P4/mmm K2PdCl4(201) on Cmc21 Sr2Nb2O7(010) by ML-r2SCAN+rVV10 with HSE06 band edges -> valence-band offset (K2PdCl4 minus Sr2Nb2O7) 0.33 eV
orthorhombic CaNb2O4 (010) deposited on cubic SrF2 (111) by ML-r2SCAN+rVV10 with HSE06 band edges -> valence-band offset (CaNb2O4 minus SrF2) 7.04 eV
Fm-3m K2O(110) on R-3m NaInS2(10-14), fit 2 by ML-r2SCAN+rVV10 with HSE06 band edges -> valence-band offset (K2O minus NaInS2) 0.48 eV
cubic Na2Se (110) deposited on orthorhombic Bi2GeO5 (110), fit 2 by ML-r2SCAN+rVV10 with HSE06 band edges -> valence-band offset (Na2Se minus Bi2GeO5) 1.31 eV
P63/mmc LaSeF(10-10) on Fd-3m Ge(110), fit 2 by ML-r2SCAN+rVV10 with HSE06 band edges -> valence-band offset (LaSeF minus Ge) -1.77 eV
P63mc MgTe(10-10) on F-43m NbFeSb(110) by ML-r2SCAN+rVV10 with HSE06 band edges -> valence-band offset (MgTe minus NbFeSb) -1.16 eV
cubic KBr (100) deposited on tetragonal Ga2AsP (100) [zincblende (110)] by ML-r2SCAN+rVV10 with HSE06 band edges -> valence-band offset (KBr minus Ga2AsP) -2.24 eV
CsCl-type TlCl (100) deposited on cubic BaSnO3 (110) by ML-r2SCAN+rVV10 with HSE06 band edges -> valence-band offset (TlCl minus BaSnO3) 1.68 eV
orthorhombic MoO3 (100) deposited on cubic TiPtSn (100) by ML-r2SCAN+rVV10 with HSE06 band edges -> valence-band offset (MoO3 minus TiPtSn) -2.46 eV
Ia-3 Tm2O3(110) on P63/mmc MoTe2(0001) by ML-r2SCAN+rVV10 with HSE06 band edges (remark: 4f levels left out) -> valence-band offset (Tm2O3 minus MoTe2) -1.19 eV
cubic Li3Sb (100) deposited on tetragonal Ba2TiSi2O8 (100) by ML-r2SCAN+rVV10 with HSE06 band edges -> valence-band offset (Li3Sb minus Ba2TiSi2O8) 4.98 eV
hexagonal GdInO3 (10-10) deposited on cubic Li2AgSb (100) by ML-r2SCAN+rVV10 with HSE06 band edges (remark: 4f levels left out) -> valence-band offset (GdInO3 minus Li2AgSb) -3.81 eV
tetragonal Rb2HgO2 (001) deposited on hexagonal AgCoO2 (0001) by ML-r2SCAN+rVV10 with HSE06 band edges -> valence-band offset (Rb2HgO2 minus AgCoO2) -1.16 eV
P63mc GaN(0001)A on I-42d CuInS2(101) by ML-r2SCAN+rVV10 with HSE06 band edges -> valence-band offset (GaN minus CuInS2) -1.41 eV
F-43m BP(110) on Fm-3m PbS(100) by ML-r2SCAN+rVV10 with HSE06 band edges -> valence-band offset (BP minus PbS) -0.48 eV
cubic LiBr (110) deposited on cubic Si (100), fit 2 by ML-r2SCAN+rVV10 with HSE06 band edges -> valence-band offset (LiBr minus Si) -3.12 eV